According to ML-r2SCAN+U, CrO(TeO<sub>3</sub>) [P2<sub>1</sub>/c, No. 14] (at 300 kelvin) has a coherences' conductivity κ<sub>C</sub> as a percentage of total lattice thermal conductivity of 4.
According to ML-r2SCAN+U, AuCo<sub>3</sub>O<sub>8</sub> [C2/m, No. 12] (at 300 kelvin) has a coherences' conductivity κ<sub>C</sub> as a percentage of total lattice thermal conductivity of 1.
At the ML-r2SCAN level, Na<sub>2</sub>MgAl<sub>6</sub>O<sub>11</sub> [Im-3m, No. 229] (at 300 kelvin) shows a coherences' conductivity κ<sub>C</sub> as a percentage of total lattice thermal conductivity of 14.
According to ML-r2SCAN+U, MgV<sub>2</sub>CoSi<sub>2</sub>Pb<sub>2</sub>O<sub>10</sub> [Pm, No. 6] (at 300 kelvin) has a coherences' conductivity κ<sub>C</sub> as a percentage of total lattice thermal conductivity of 25.
At the ML-r2SCAN level, CsBe<sub>2</sub>(AlO<sub>3</sub>)F<sub>2</sub> [R32, No. 155] (at 300 kelvin) shows a coherences' conductivity κ<sub>C</sub> as a percentage of total lattice thermal conductivity of 8.
According to ML-r2SCAN+rVV10, K<sub>5</sub>CuP<sub>2</sub> [R-3m, No. 166] (at 300 kelvin) has a coherences' conductivity κ<sub>C</sub> as a percentage of total lattice thermal conductivity of 21.
At the ML-r2SCAN+rVV10 level, InGeAsS [P3m1, No. 156] (at 300 kelvin) shows a coherences' conductivity κ<sub>C</sub> as a percentage of total lattice thermal conductivity of 0.
According to ML-r2SCAN, Ra<sub>3</sub>Rh<sub>2</sub>O<sub>9</sub> [R-3c, No. 167] (at 300 kelvin) has a coherences' conductivity κ<sub>C</sub> as a percentage of total lattice thermal conductivity of 9.
At the ML-r2SCAN level, MnCr3Co2Sn3O18 [P42nm] (at 300 K) shows a coherences' conductivity κ<sub>C</sub> as a percentage of total lattice thermal conductivity of 5.
At the ML-r2SCAN level, indium(III) hydride (InH<sub>3</sub>) [R-3c, No. 167] (at 300 kelvin) shows a coherences' conductivity κ<sub>C</sub> as a percentage of total lattice thermal conductivity of 1.
At the ML-r2SCAN level, Ba2CaAlO4F [Fmmm] (at 300 K) shows a coherences' conductivity κ<sub>C</sub> as a percentage of total lattice thermal conductivity of 22.
At the ML-r2SCAN level, Na<sub>3</sub>BI<sub>6</sub> [C2/m, No. 12] (at 300 kelvin) shows a coherences' conductivity κ<sub>C</sub> as a percentage of total lattice thermal conductivity of 33.
According to ML-r2SCAN+U, orthorhombic holmium orthochromite (at 300 kelvin) has a coherences' conductivity κ<sub>C</sub> as a percentage of total lattice thermal conductivity of 4.
At the ML-r2SCAN level, Hf<sub>5</sub>MoN<sub>8</sub> [C2, No. 5] (at 300 kelvin) shows a coherences' conductivity κ<sub>C</sub> as a percentage of total lattice thermal conductivity of 4.
At the ML-r2SCAN+rVV10 level, PtSeO [P3m1, No. 156] (at 300 kelvin) shows a coherences' conductivity κ<sub>C</sub> as a percentage of total lattice thermal conductivity of 0.
At the ML-r2SCAN level, BaYNaO3 [P21/m] (at 300 K) shows a coherences' conductivity κ<sub>C</sub> as a percentage of total lattice thermal conductivity of 9.
At the ML-r2SCAN+rVV10 level, AgGe<sub>2</sub>SbSe<sub>6</sub> [C2/c, No. 15] (at 300 kelvin) shows a coherences' conductivity κ<sub>C</sub> as a percentage of total lattice thermal conductivity of 40.
According to ML-r2SCAN, CsLiYBr5 [P21/c] (at 300 K) has a coherences' conductivity κ<sub>C</sub> as a percentage of total lattice thermal conductivity of 38.
According to ML-r2SCAN, Ca<sub>16</sub>Cu<sub>8</sub>B<sub>15</sub>I<sub>2</sub>BrN<sub>30</sub> [C2/m, No. 12] (at 300 kelvin) has a coherences' conductivity κ<sub>C</sub> as a percentage of total lattice thermal conductivity of 23.
At the ML-r2SCAN+rVV10 level, BaMgZnSbP [P-1, No. 2] (at 300 kelvin) shows a coherences' conductivity κ<sub>C</sub> as a percentage of total lattice thermal conductivity of 6.
At the ML-r2SCAN level, Dy<sub>3</sub>O<sub>2</sub>F<sub>5</sub> [Cm, No. 8] (at 300 kelvin) shows a coherences' conductivity κ<sub>C</sub> as a percentage of total lattice thermal conductivity of 21.
At the ML-r2SCAN+rVV10 level, magnesium dibromide (MgBr<sub>2</sub>) [R-3m, No. 166] (at 300 kelvin) shows a coherences' conductivity κ<sub>C</sub> as a percentage of total lattice thermal conductivity of 2.
According to ML-r2SCAN+rVV10, cobalt(II) metasilicate (CoSiO<sub>3</sub>) [R-3, No. 148] (at 300 kelvin) has a coherences' conductivity κ<sub>C</sub> as a percentage of total lattice thermal conductivity of 2.
At the ML-r2SCAN+U level, Al<sub>2</sub>Ga<sub>2</sub>Bi<sub>2</sub>O<sub>9</sub> [P-1, No. 2] (at 300 kelvin) shows a coherences' conductivity κ<sub>C</sub> as a percentage of total lattice thermal conductivity of 9.
At the ML-r2SCAN level, Sr<sub>4</sub>LaSc<sub>2</sub>TaO<sub>11</sub> [P-42<sub>1</sub>m, No. 113] (at 300 kelvin) shows a coherences' conductivity κ<sub>C</sub> as a percentage of total lattice thermal conductivity of 33.
According to ML-r2SCAN, Ba<sub>2</sub>WO<sub>3</sub>F<sub>4</sub> [Cc, No. 9] (at 300 kelvin) has a coherences' conductivity κ<sub>C</sub> as a percentage of total lattice thermal conductivity of 26.
According to ML-r2SCAN, Na2Ba3Si3O10 [C2/c] (at 300 K) has a coherences' conductivity κ<sub>C</sub> as a percentage of total lattice thermal conductivity of 31.
According to ML-r2SCAN+U, Ti<sub>2</sub>SrMnO<sub>6</sub> [C2/c, No. 15] (at 300 kelvin) has a coherences' conductivity κ<sub>C</sub> as a percentage of total lattice thermal conductivity of 15.
At the ML-r2SCAN level, LiFe<sub>2</sub>Rh<sub>3</sub>O<sub>8</sub> [R-3m, No. 166] (at 300 kelvin) shows a coherences' conductivity κ<sub>C</sub> as a percentage of total lattice thermal conductivity of 1.
At the ML-r2SCAN+rVV10 level, Ga<sub>2</sub>S<sub>5</sub> [Cmc2<sub>1</sub>, No. 36] (at 300 kelvin) shows a coherences' conductivity κ<sub>C</sub> as a percentage of total lattice thermal conductivity of 2.
At the ML-r2SCAN level, Cd<sub>3</sub>CaNb<sub>2</sub>O<sub>9</sub> [P-3m1, No. 164] (at 300 kelvin) shows a coherences' conductivity κ<sub>C</sub> as a percentage of total lattice thermal conductivity of 35.
At the ML-r2SCAN level, Zn7Si3Ag6O16 [P1] (at 300 K) shows a coherences' conductivity κ<sub>C</sub> as a percentage of total lattice thermal conductivity of 39.